Estimated by a model fitted to DFT

crystalline InGaZnO4, with Ga and Zn ordered in rows, B on Zn's site next to Si on O's site by ML-predicted HSE06 => binding energy evaluated at the conduction band's bottom 2.01 eV
sapphire (Al2O3), complex of a single Ti atom replacing Al and the Cu-on-Al substitution at nearest-neighbour separation by surrogate HSE06 => charge-neutral pair binding energy 3.36 eV
wurtzite AlN, Sc on Al's site next to interstitial Be by ML-estimated HSE06 => binding energy when E_F lies at the conduction band's bottom 0.51 eV
monoclinic ZrO2, As on Zr's site next to In on Zr's site by estimated HSE06 => binding energy (positive if they attract) (Fermi level at mid-gap) 0.42 eV
rutile GeO2, Be_i defect and the Ni_i defect side by side by surrogate HSE06 => energy released by the reaction Be_i(+2) + Ni_i(+2) → Be_i–Ni_i(+4) -1.28 eV
zinc-blende SiC, Cl on the C sublattice adjacent to Pt occupying one C site by ML-HSE06 => fixed-charge binding energy (q = +4) -0.83 eV
wurtzite GaN, In_Ga-Na_Ga complex by ML-HSE06 => binding energy for all-neutral constituents 0.04 eV
zinc-blende ZnTe, Hf-on-Zn substitution next to substitutional C on the Te site by surrogate HSE06 => binding energy for all-neutral constituents 3.98 eV
wurtzite ZnO, Mg-on-Zn substitution and substitutional Ga on the Zn site side by side by estimated HSE06 => binding energy of the +1 complex -0.02 eV
zinc-blende SiGe (F-43m), nearest-neighbour pair of substitutional Se on the Si site and the Li_i defect, an ordered alloy by ML-estimated HSE06 => binding energy (positive if they attract) (between neutral defects) 0.44 eV
monoclinic HfO2 (P21/c), Te on O's site next to interstitial C by ML-predicted HSE06 => binding energy of the complex formed via Te_O(0) + C_i(+2) → Te_O–C_i(+2) 1.25 eV
diamond-cubic germanium, vanadium on a lattice site adjacent to Bi on a lattice site by surrogate HSE06 => pairing energy (Fermi energy at the valence band edge, positive = bound) -0.04 eV
C (Fd-3m), Bi_C-Sb_C complex by estimated HSE06 => energy released by the reaction Bi_C(0) + Sb_C(+1) → Bi_C–Sb_C(+1) -1.38 eV
beta-Si3N4 (P63/m), C on the Si site paired with substitutional Na on the Si sublattice by ML-predicted HSE06 => binding energy (positive if they attract) (Fermi level at the valence band's top) 1.73 eV
rutile SnO2, Ca occupying one Sn site directly beside Sb substituting for Sn by surrogate HSE06 => equilibrium binding energy at the conduction band's bottom 1.01 eV
α-quartz SiO2, Se on the O site next to a Cu_i interstitial by ML-HSE06 => energy gain upon Se_O(0) + Cu_i(+1) → Se_O–Cu_i(+1) 0.48 eV
rutile TiO2, Sc atom occupying a Ti site paired with an extra, interstitial Mn atom by ML-estimated HSE06 => complex binding energy, Sc_Ti(-1) + Mn_i(0) → Sc_Ti–Mn_i(-1) 0.16 eV
litharge-type SnO, Li on Sn's site next to Si on O's site by surrogate HSE06 => binding energy when E_F lies at mid-gap 1.92 eV
bixbyite In2O3, complex of Ag in place of one In atom and interstitial O by ML-estimated HSE06 => binding energy (positive if they attract) (Ag_In(-2) + O_i(0) → Ag_In–O_i(-2)) 0.26 eV
hexagonal La2O3, S_O-Sc_La pair by ML-estimated HSE06 => binding energy (positive if they attract) (Fermi level at mid-gap) 0.69 eV
rhombohedral LaAlO3, complex of N substituting for O and the Nb-on-Al substitution at nearest-neighbour separation by surrogate HSE06 => fixed-charge binding energy (q = +6) -1.18 eV
silicon, 1NN complex of a single Au atom replacing Si with the Cu_i defect by surrogate HSE06 => stabilization energy of the pair in Au_Si(0) + Cu_i(+1) → Au_Si–Cu_i(+1) 0.5 eV
zinc-blende GaAs (F-43m), antimony replacing a gallium atom next to a potassium atom at an interstitial site by estimated HSE06 => binding energy (positive if they attract) (Fermi level at the valence band's top) -0.63 eV
bixbyite Sc2O3, 1NN complex of a single Sc vacancy with one Al atom in place of a host Sc atom by ML-HSE06 => binding energy associated with Al_Sc(0) + v_Sc(+1) → Al_Sc–v_Sc(+1) 0.76 eV